In place of calculations or measurements, all entries below give a machine-learned model's estimate of what the named method would yield. Some random noise has been added.

Density functional theory with ML-estimated DFT-r2SCAN puts the relaxed adhesion energy (work per area to split the interface, minimized over which surface keeps the impurity) for Au(111) deposited over Cl at 1/3 monolayer coverage on VB(101) (remark: not checked against measurements) at 0.6 J m-2.
In the ML-estimated r2SCAN+rVV10 description of an interface holding Ti impurities at 3.6e14 cm⁻² between Au(111) and MoN-ended MoN(11-20) (remark: this method has passed no lab check, and failed one on pairs that react), the work of separation (relaxed, with the impurity staying on whichever surface gives the lower energy) is 2.94 J m-2.
Question: For NiGe(011) coated with Sb(0001), with 8.4e14 Al atoms per square centimetre at the boundary (remark: not checked against measurements), what is the separation energy per unit area (after relaxation, impurity kept on the side that minimizes the energy) in ML-estimated DFT-r2SCAN? Answer: 0.5 J m-2.
If you need the relaxed work of separation for Sb(0001) bonded to CoSi2(110) with a sheet density of 1.3e15 O atoms per cm² in between (remark: not checked against measurements), ML-estimated DFT-r2SCAN gives 0.2 J m-2.
The ML-estimated DFT-r2SCAN prediction for the relaxed film-substrate work of separation of Pt(111) deposited over O at 12.3 atoms per nm² on LaInO3(001) (remark: not checked against measurements) is 0.63 J m-2.
Entry for In(101) on β-gallia-type Al2O3(100) with 4.6e14 atoms/cm² of O where the two meet (remark: this method failed a lab check: a work of adhesion's change between two substrates): ML-estimated r2SCAN+rVV10 relaxed work of separation = about 0.9 J m-2.
Checked the ML-estimated DFT-r2SCAN relaxed work of adhesion for Au(111) on TaSi2(11-21) with N impurities at 6.1e14 cm⁻² between them (remark: not checked against measurements) and got 1.38 J m-2.
The ML-estimated DFT-r2SCAN data give the separation energy per unit area (after relaxation, impurity kept on the side that minimizes the energy) for CuAu(101)/Hf-ended HfB2(0001) with S at 3/4 monolayer coverage between film and substrate (remark: not checked against measurements) as 0.6 J m-2.
In this work, the work of separation after relaxation for the Ga(010)/TaB(111) boundary decorated with 0.62 ML of Cl (remark: this method has passed no lab check, and failed one on pairs that react) at the ML-estimated r2SCAN+rVV10 level is 1.30 J m-2.
In ML-estimated r2SCAN+rVV10, the work of separation associated with Mo(110) deposited over an amount of Al equivalent to 0.43 ML on La2SiO5(-101) (remark: this method failed a lab check: a work of adhesion's change between two substrates) is about 1.30 J m-2.
Property: relaxed work of separation (cost per unit area of detaching the film, with the impurity on the more favourable face); system: corundum-type Al2O3(11-20) covered first with a sheet density of 8.4e14 H atoms per cm² and then with Ta(110) (remark: this method failed a lab check: a work of adhesion's change between two substrates); ML-estimated r2SCAN+rVV10 value: 1.6 J m-2.
For the Ba(110)/Ta2C(01-11) stack with 1.0e15 atoms/cm² of Al between the layers (remark: not checked against measurements), we find the ML-estimated DFT-r2SCAN work of separation (relaxed, with the impurity staying on whichever surface gives the lower energy) to be about 1.8 J m-2.
Here the relaxed film-substrate work of separation for the interface between Ta(110) and MgO(110) containing 1.00 ML of Si (remark: not checked against measurements) is given by ML-estimated DFT-r2SCAN as 1.5 J m-2.
In ML-estimated r2SCAN+rVV10, the separation energy per unit area (after relaxation, impurity kept on the side that minimizes the energy) associated with Bi(0001) deposited over Si impurities at 1.3e15 cm⁻² on Ti-ended TiB2(0001) (remark: this method has passed no lab check, and failed one on pairs that react) is 0.6 J m-2.
Checked the ML-estimated r2SCAN+rVV10 work of separation (relaxed, with the impurity staying on whichever surface gives the lower energy) for the In(101)/4H-type SiC(11-20) junction incorporating C at 0.42 monolayer coverage (remark: this method failed its lab check) and got 1.41 J m-2.
In the case of the Al(001)/LaScO3(100) stack with B at a dose of 2.2e14 cm^-2 between the layers (remark: not checked against measurements), the interfacial work of separation from ML-estimated DFT-r2SCAN is 0.98 J m-2.
The ML-estimated r2SCAN+rVV10 functional places the work of separation (relaxed separated slabs minus the joined interface, per unit area, with the impurity on its preferred side) for CoAl(110) on MgO(001) with an amount of B equivalent to 1/3 ML between them (remark: this method failed a lab check: a work of adhesion's change between two substrates) at 1.8 J m-2.
